Properties predicted by machine learning for materials that may not exist.

With ML-RPBE, we obtain for the (102) facet of triclinic KMg<sub>2</sub>CoB<sub>2</sub>Ir<sub>5</sub> (space group #1) an adsorption energy of CO by RPBE of -2.24 eV. Calculations on the (001) facet of orthorhombic Rh<sub>7</sub>Te<sub>4</sub> (space group #18) with ML-RPBE yield an adsorption energy of CO by RPBE of -1.76 eV. Calculations on the (10-10) facet of hexagonal PdPb (space group #194) with ML-RPBE yield an adsorption energy of H by RPBE of -0.10 eV. Calculations on the (10-11) facet of hexagonal Zr<sub>6</sub>CoAs<sub>2</sub> (space group #189) with an ML model of the study of adsorption in HSE06+D4 (starting from r2SCAN's structures) yield an adsorption energy of Cl by HSE06+D4 of -3.27 eV.